Learned estimates of DFT results for materials that may not exist:

crystal, symmetry, system, functional, remark, result
ZnS, F-43m, "S vacancy, in the growth that favours it most", ML-r2SCAN+rVV10 with HSE06 band edges, further charges may be stable, E_form (E_F at midgap) 2.13 eV
YScSe3, P21/m, "vacancy on the Se sublattice (V(Se)), defect formation energy minimized over growth conditions", ML-r2SCAN+rVV10 with HSE06 band edges, further charges may be stable, E_form (E_F at midgap) 1.06 eV
c-BN, -, "Zn on B's site, in the growth that favours it most", ML-r2SCAN with HSE06 band edges, further charges may be stable, E_form (E_F at midgap) 4.80 eV
ordered Ga0.25Al1.75O3, R-3, "Si at the Ga position (Si(Ga)), defect formation energy minimized over growth conditions", ML-r2SCAN with HSE06 band edges, further charges may be stable, E_form (E_F at midgap) 0.74 eV
C11H20N2O3, P1, "N-on-C antisite defect (N(C)), defect formation energy minimized over growth conditions", ML-r2SCAN with HSE06 band edges, further charges may be stable, E_form (E_F at midgap) 1.26 eV
VO(PO4), P4/n, "Cl at the O position (Cl(O)), defect formation energy minimized over growth conditions", ML-r2SCAN+rVV10 with HSE06 band edges, further charges may be stable, E_form (E_F at midgap) 1.00 eV
Na3AcBi2Se6, C2/m, "Ac-on-Na antisite defect (Ac(Na)), defect formation energy minimized over growth conditions", ML-r2SCAN+rVV10 with HSE06 band edges, further charges may be stable, E_form (E_F at midgap) 0.25 eV
ordered Ga0.75Al0.25P, I-42m, Hf at an interstitial site (Hf(i)), "an ML model of the study of a defect (r2SCAN, against HSE06's band edges)", further charges may be stable, ΔH_f of the defect at E_F = E_VBM + E_g/2 in its most favorable growth limit 4.20 eV
kotoite (Mg3(BO3)2), -, "interstitial O (O(i)), defect formation energy minimized over growth conditions", ML-r2SCAN with HSE06 band edges, further charges may be stable, E_form (E_F at midgap) 2.84 eV
Zn3BeO4, I-42m, I at the O position (I(O)), "an ML model of the study of a defect (r2SCAN, against HSE06's band edges)", further charges may be stable, ΔH_f of the defect at E_F = E_VBM + E_g/2 in its most favorable growth limit 2.01 eV
Fe2AsP3, C2, "C on P's site, in the growth that favours it most", ML-r2SCAN with HSE06 band edges, further charges may be stable, E_form (E_F at midgap) 2.77 eV
triclinic CaSi2O5, -, "Mn at the Ca position (Mn(Ca)), defect formation energy minimized over growth conditions", ML-r2SCAN with HSE06 band edges, further charges may be stable, E_form (E_F at midgap) 0.77 eV
ordered W0.875Mo0.125S2, P-6m2, "Nb at the W position (Nb(W)), defect formation energy minimized over growth conditions", ML-r2SCAN+rVV10 with HSE06 band edges, further charges may be stable, E_form (E_F at midgap) -0.50 eV
YNbO4, I41/a, "N on O's site, in the growth that favours it most", ML-r2SCAN with HSE06 band edges, further charges may be stable, E_form (E_F at midgap) 1.82 eV
ordered Mg0.5Hg0.25Zn0.25Se, I-42m, "Ir at the Mg position (Ir(Mg)), defect formation energy minimized over growth conditions", ML-r2SCAN+rVV10 with HSE06 band edges, further charges may be stable, E_form (E_F at midgap) 2.16 eV
RbPSeS2, Immm, Si at the P position (Si(P)), "an ML model of the study of a defect (r2SCAN+rVV10, against HSE06's band edges, with one trapped carrier's self-interaction removed)", further charges may be stable, ΔH_f of the defect at E_F = E_VBM + E_g/2 in its most favorable growth limit 0.85 eV
AgZn2GaSe4, I-42m, "Mg on Zn's site, in the growth that favours it most", ML-r2SCAN with HSE06 band edges, further charges may be stable, E_form (E_F at midgap) 0.04 eV
BiRhS, P213, "P at the S position (P(S)), defect formation energy minimized over growth conditions", ML-r2SCAN with HSE06 band edges, further charges may be stable, E_form (E_F at midgap) 1.02 eV
MgWO4, P2/c, "C at the O position (C(O)), defect formation energy minimized over growth conditions", ML-r2SCAN with HSE06 band edges, further charges may be stable, E_form (E_F at midgap) 3.75 eV
Co4Ge3Sb6Se3, R-3, "In at the Se position (In(Se)), defect formation energy minimized over growth conditions", ML-r2SCAN+rVV10 with HSE06 band edges, further charges may be stable, E_form (E_F at midgap) 1.24 eV
pyrochlore-type La2Zr2O7, -, "Nb at the Zr position (Nb(Zr)), defect formation energy minimized over growth conditions", ML-r2SCAN with HSE06 band edges, further charges may be stable, E_form (E_F at midgap) -0.42 eV
MgBe3Se4, P-43m, Sr at an interstitial site (Sr(i)), "an ML model of the study of a defect (r2SCAN+rVV10, against HSE06's band edges)", further charges may be stable, ΔH_f of the defect at E_F = E_VBM + E_g/2 in its most favorable growth limit 4.37 eV
Ba2SrWO6, Fm-3m, "Ba on Sr's site, in the growth that favours it most", ML-r2SCAN with HSE06 band edges, further charges may be stable, E_form (E_F at midgap) 0.78 eV
Mg3BeS4, P-43m, "vacancy on the S sublattice (V(S)), defect formation energy minimized over growth conditions", ML-r2SCAN+rVV10 with HSE06 band edges, further charges may be stable, E_form (E_F at midgap) 1.67 eV
Mg2GeS4, Pnma, "Mg vacancy, in the growth that favours it most", ML-r2SCAN with HSE06 band edges, further charges may be stable, E_form (E_F at midgap) 1.34 eV
Cu2Nb2O7, Cmcm, Sc at an interstitial site (Sc(i)), "an ML model of the study of a defect (r2SCAN, against HSE06's band edges)", further charges may be stable, ΔH_f of the defect at E_F = E_VBM + E_g/2 in its most favorable growth limit 0.54 eV
ordered Ga0.875Al0.125As, F-43m, "Mn at the Al position (Mn(Al)), defect formation energy minimized over growth conditions", ML-r2SCAN with HSE06 band edges, further charges may be stable, E_form (E_F at midgap) 0.37 eV
KB5C, P31, H at an interstitial site (H(i)), "an ML model of the study of a defect (r2SCAN+rVV10, against HSE06's band edges)", further charges may be stable, ΔH_f of the defect at E_F = E_VBM + E_g/2 in its most favorable growth limit 2.10 eV
AsS2, P21, "H at the S position (H(S)), defect formation energy minimized over growth conditions", ML-r2SCAN+rVV10 with HSE06 band edges, further charges may be stable, E_form (E_F at midgap) 1.34 eV
SiSn2O5, C2/c, "vacancy on the O sublattice (V(O)), defect formation energy minimized over growth conditions", ML-r2SCAN+rVV10 with HSE06 band edges, further charges may be stable, E_form (E_F at midgap) 1.45 eV
SiC, P63mc, B at the Si position (B(Si)), "an ML model of the study of a defect (r2SCAN, against HSE06's band edges)", further charges may be stable, ΔH_f of the defect at E_F = E_VBM + E_g/2 in its most favorable growth limit 1.50 eV
K2GeTe3, P-1, "Te-on-Ge antisite defect (Te(Ge)), defect formation energy minimized over growth conditions", ML-r2SCAN+rVV10 with HSE06 band edges, further charges may be stable, E_form (E_F at midgap) 0.96 eV